Surrogate-model predictions

At the surrogate r2SCAN+rVV10 level, Fd3̄m dititanium carbide (100) covered by Pm3̄m iron rhodium (100) shows a work of separation per unit area of 4.3 J m⁻².
At the surrogate r2SCAN+rVV10 level, P6/mmm aluminum diboride (101̄2) covered by P6₃/mmc ruthenium (0001) shows a work of separation per unit area of 3.9 J m⁻².
At the surrogate r2SCAN+rVV10 level, R3̄ nickel titanate (0001) covered by Fm3̄m dirhodium phosphide (111) (remark: this method failed a lab check: work of separation) shows a work of separation per unit area of 1.3 J m⁻².
According to surrogate r2SCAN+rVV10, P6̄m2 tantalum nitride (101̄1) covered by P6̄2m palladium silicide (0001) has a work of separation per unit area of 3.8 J m⁻².
According to surrogate r2SCAN+rVV10, I4/mcm titanium diantimonide (110) covered by Im3̄m iron (110) has a work of separation per unit area of 3.2 J m⁻².
At the surrogate r2SCAN+rVV10 level, I4/mcm V5Si3(101) on Pm-3m TbHg(111) shows a work of separation per unit area of 3.2 J m⁻².
At the surrogate r2SCAN+rVV10 level, Pm3̄m potassium magnesium fluoride (100) covered by Fd3̄m LaRu₂ (111) (remark: this method failed a lab check: work of separation) shows a work of separation per unit area of 0.6 J m⁻².
According to surrogate r2SCAN+rVV10, the CuAu (101)/pentamolybdenum trisilicide (101) interface (remark: this method has passed no lab check, and failed one on pairs that react) has an interface separation energy of 3.1 J m⁻².
At the surrogate r2SCAN+rVV10 level, Fm3̄m lithium bromide (100) covered by I4₁/amd tin (100) (remark: this method failed a lab check: work of separation) shows a work of separation per unit area of 0.3 J m⁻².
According to surrogate r2SCAN+rVV10, Fm3̄m copper (100) covered by Fd3̄m PrPt₂ (111) has a work of separation per unit area of 2.9 J m⁻².
According to surrogate r2SCAN+rVV10, Pna2₁ zinc chloride (110) covered by Ccce AuSn₄ (001) (remark: this method failed a lab check: work of separation) has a work of separation per unit area of 0.4 J m⁻².
At the surrogate r2SCAN+rVV10 level, Pmmn Cu₃Sn (001) covered by Pnma iridium monosilicide (010) shows a work of separation per unit area of 2.4 J m⁻².
According to surrogate r2SCAN+rVV10, Cmmm Nb₅B₆ (010) covered by Pm3̄m AuZn (111) has a work of separation per unit area of 3.6 J m⁻².
At the surrogate r2SCAN+rVV10 level, I4/mcm cobalt distannide (100) covered by P6₃/mmc Nb₂AlC (0001) shows a work of separation per unit area of 3 J m⁻².
At the surrogate r2SCAN+rVV10 level, P-6m2 InSe(0001) on F-43m CdS(111)A shows a work of separation per unit area of 0.3 J m⁻².
According to surrogate r2SCAN+rVV10, Fm3̄m sodium fluoride (100) covered by Pm3̄m TiRe (111) (remark: this method failed a lab check: work of separation) has a work of separation per unit area of 0.7 J m⁻².
According to surrogate r2SCAN+rVV10, Fm3̄m tantalum nitride (100) covered by P6/mmm hafnium diboride (101̄1) has a work of separation per unit area of 3.2 J m⁻².
At the surrogate r2SCAN+rVV10 level, Fm3̄m dysprosium dihydride (110) covered by Cmcm FeAl₆ (100) shows a work of separation per unit area of 1.7 J m⁻².
At the surrogate r2SCAN+rVV10 level, Pmmn CuTe(001) on Pm-3m TaIr3(111) shows a work of separation per unit area of 1.6 J m⁻².
According to surrogate r2SCAN+rVV10, P6/mmm tantalum diboride (101̄2) covered by Im3̄m chromium (110) has a work of separation per unit area of 4.7 J m⁻².
According to surrogate r2SCAN+rVV10, F4̄3m gallium nitride (111)A covered by Fm3̄m Co₂MnSn (111) (remark: this method failed a lab check: work of separation) has a work of separation per unit area of 3.8 J m⁻².
According to surrogate r2SCAN+rVV10, R3̄c aluminum fluoride (011̄2) covered by Pm3̄m YbHg (110) (remark: this method failed a lab check: work of separation) has a work of separation per unit area of 1.2 J m⁻².
At the surrogate r2SCAN+rVV10 level, CuAu(101) on Ta-ended TaB2(0001) (aluminium diboride structure) (remark: this method has passed no lab check, and failed one on pairs that react) shows an interface separation energy of 4 J m⁻².
At the surrogate r2SCAN+rVV10 level, Fm3̄m strontium oxide (100) covered by P6₃/mmc scandium oxysulfide (0001) shows a work of separation per unit area of 0.7 J m⁻².
According to surrogate r2SCAN+rVV10, P3₁21 germanium dioxide (101̄1) covered by P4/mmm NbIr (101) (remark: this method failed a lab check: work of separation) has a work of separation per unit area of 2.7 J m⁻².
At the surrogate r2SCAN+rVV10 level, I4̄2d copper gallium sulfide (110) covered by I4̄3d Sc₄C₃ (110) shows a work of separation per unit area of 2.4 J m⁻².
At the surrogate r2SCAN+rVV10 level, Pmn2₁ AgCu₂PS₄ (010) covered by Pmc2₁ ScAlN₂ (100) [wurtzite (11-20)] shows a work of separation per unit area of 1.1 J m⁻².
According to surrogate r2SCAN+rVV10, I-42d MgGeP2(110) on Cmc21 Bi2SiO5(110) has a work of separation per unit area of 1.4 J m⁻².
According to surrogate r2SCAN+rVV10, Pm-3m Ti3AlC(110) on Pm-3m Ni3Ge(100) has a work of separation per unit area of 5.4 J m⁻².
At the surrogate r2SCAN+rVV10 level, Pm-3m MgPd(111) on Cmc21 Ca3Ti2O7(100) (remark: this method failed a lab check: work of separation) shows a work of separation per unit area of 1.4 J m⁻².
According to surrogate r2SCAN+rVV10, Fm3̄m sodium chloride (110) covered by Fm3̄m hafnium carbide (100) (remark: this method failed a lab check: work of separation) has a work of separation per unit area of 0.5 J m⁻².
At the surrogate r2SCAN+rVV10 level, P4̄m2 AlInP₂ (001) [zincblende (100)] covered by R3̄m Ba₂NF (101̄4) shows a work of separation per unit area of 1.3 J m⁻².